Values estimated by a neural network:

crystalline WAlN2/SiO2 gate stack by ML-r2SCAN (remark: a learned potential made the glass; this method failed a lab check) => EWF 4.0 eV
ordered BaTe0.75Se0.25 in Pmm2 by ML-GW (G0W0@r²SCAN) => estimated VBM–CBM gap 3.0 eV
Nb6Ni7 in R-3m, (10-11)-oriented surface by ML-r2SCAN => vacuum work function 4.1 eV
CuO3Tm in Pnma, (110)-oriented surface by ML-r2SCAN (remark: 4f levels left out) => VBM depth below vacuum 6.2 eV
Pd2Sc2O7 in Imma, (001) surface by ML-r2SCAN => VBM depth below vacuum 6.0 eV
Bi2Ge2Se5 in P-3m1, neutral missing selenium atom (VSe), Se-rich by ML-r2SCAN => defect formation enthalpy ΔHf 1.7 eV
Cr(110) on V-ended VB2(0001) (aluminium diboride structure) by ML-r²SCAN+rVV10 (remark: this method failed a lab check) => separation work 5.0 J/m²
Pt3Sn(111) on NaTaO3(120) (orthorhombic perovskite structure) by ML-r²SCAN+rVV10 with HSE06 band edges => electron barrier height 0.6 eV